ML-r2SCAN with HSE06's shift predicts that amorphous Si<sub>0.77</sub>B<sub>0.23</sub>O<sub>x</sub>N<sub>y</sub> (N/(N+O) = 0.16) (remark: a learned potential made the glass; this method failed a lab check) has an estimated Tauc gap of 6.0 eV.
ML-r2SCAN with HSE06's shift gives amorphous Ta<sub>0.55</sub>Pb<sub>0.38</sub>Ge<sub>0.07</sub>O<sub>1.895</sub> (remark: a learned potential made the glass; this method failed a lab check) an estimated Tauc gap of 4.2 eV.
ML-r2SCAN with HSE06's shift predicts that amorphous Nb<sub>0.59</sub>Sr<sub>0.41</sub>O<sub>x</sub>N<sub>y</sub> (N/(N+O) = 0.72) (remark: a learned potential made the glass; this method failed a lab check) has an estimated Tauc gap of 3.0 eV.
ML-r2SCAN with HSE06's shift gives amorphous Hf<sub>0.62</sub>Ba<sub>0.38</sub>O<sub>1.62</sub> (remark: a learned potential made the glass; this method failed a lab check) an estimated Tauc gap of 5.3 eV.
ML-r2SCAN with HSE06's shift gives amorphous Te<sub>0.9</sub>Zr<sub>0.1</sub>O<sub>2</sub> (remark: a learned potential made the glass; this method failed a lab check) an estimated Tauc gap of 3.6 eV.
ML-r2SCAN with HSE06's shift gives amorphous Ge<sub>13</sub>Si<sub>26</sub>Te<sub>61</sub> (remark: a learned potential made the glass; this method failed a lab check) an estimated Tauc gap of 0.9 eV.
ML-r2SCAN with HSE06's shift predicts that amorphous K<sub>23</sub>Se<sub>36</sub>Si<sub>41</sub> (remark: a learned potential made the glass; this method failed a lab check) has an estimated Tauc gap of 2.0 eV.
ML-r2SCAN with HSE06's shift predicts that amorphous Sb16Ge10Te38S36 (remark: a learned potential made the glass; this method failed a lab check) has an estimated Tauc gap of 0.9 eV.
ML-r2SCAN with HSE06's shift gives amorphous Ge<sub>10</sub>Sb<sub>11</sub>Te<sub>79</sub> (remark: a learned potential made the glass; this method failed a lab check) an estimated Tauc gap of 0.5 eV.
ML-r2SCAN with HSE06's shift predicts that amorphous Ge55Sb19Se26 (remark: a learned potential made the glass; this method failed a lab check) has an estimated Tauc gap of 0.4 eV.
ML-r2SCAN with HSE06's shift predicts that amorphous Te53Al16In16Ti15 oxide (remark: a learned potential made the glass; this method failed a lab check) has an estimated Tauc gap of 3.7 eV.
ML-r2SCAN with HSE06's shift gives amorphous hafnium lanthanum zinc oxide (La/(Hf+La+Zn) = 0.08, Zn/(Hf+La+Zn) = 0.03) (remark: a learned potential made the glass; this method failed a lab check) an estimated Tauc gap of 5.5 eV.